formula	space group	functional	density of states at the Fermi level [per eV per atom]
Sc2PtAs	Amm2	ML-r2SCAN	0.344
tetragonal Ti$_2$Ru$_5$SiPt$_2$	P4/mbm	ML-r2SCAN	0.624
hexagonal Ga$_5$SnSc$_6$	P6$_3$/mcm	ML-r2SCAN	0.591
rhombohedral Mo$_6$Nb	R$\bar{3}$m	ML-r2SCAN	0.485
Mn3Co3Zn2	Pmmm	ML-r2SCAN	0.455
Ca6In2NF	Fm-3m	ML-r2SCAN	0.583
NbCrGe4P4Rh20	R3	ML-r2SCAN	0.460
orthorhombic Zn$_8$PtAu$_2$	Cmmm	ML-r2SCAN	0.283
rhombohedral Pt$_8$Ag$_8$NdCe$_7$	R$\bar{3}$	ML-r2SCAN	0.81
orthorhombic Pd$_2$BaSi	Pmmn	ML-r2SCAN	0.361
tetragonal Fe$_2$ScSiP	I4mm	ML-r2SCAN	0.456
orthorhombic IrTi$_3$C	Cmcm	ML-r2SCAN	0.78